Within an ML model of the study of adsorption in HSE06+D4 (starting from r2SCAN's structures), the hexagonal RbHf5N6(10-12) surface (#194) is found to have an E_ads of CO (HSE06+D4) of -2.13 eV.
Within ML-r2SCAN, Y3Co on amorphous ZrO2 (remark: a learned potential made the glass) is found to have a work of adhesion Wad for rigid separation of 4.26 J/m^2.
Within ML-r2SCAN+rVV10, the Fd-3m C (111)/P63/m Nb3Se4 (10-10) interface (remark: this method failed a lab check) is found to have an ideal work of separation (W_sep) of 2.43 J/m^2.
Fe4SrSb2 (P63/mmc) was studied in ML-r2SCAN, where its predicted energy gap equals 0.00 eV.